RbTe [I4/mcm, tetragonal], T = 300 K by ML-r2SCAN+rVV10 => tunnelling percent of conductivity 13.5
Li2O2 [Pbca], at 300 K by ML-DFT-r2SCAN => tunnelling percent of conductivity 12.2